Q: What does ML-r2SCAN meta-GGA give for CaVBr6 (P312)?
A: The vibrational Helmholtz free energy at 100 K is 14.6 meV/atom.

Q: What does ML-r2SCAN+U give for triclinic Ge4Mn3Na3O18Ta2 (P-1, triclinic)?
A: The vibrational Helmholtz free energy at 100 K is 65.1 meV/atom.

Task: estimate the ML-r2SCAN+rVV10 result for triclinic PSr (P1, triclinic).
Answer: vibrational Helmholtz free energy at 100 K 27.3 meV/atom

Q: What does ML-r2SCAN+U give for cubic Cs2TiBr6 (cesium hexabromotitanate) (Fm-3m, cubic)?
A: The vibrational Helmholtz free energy at 100 K is 8.3 meV/atom.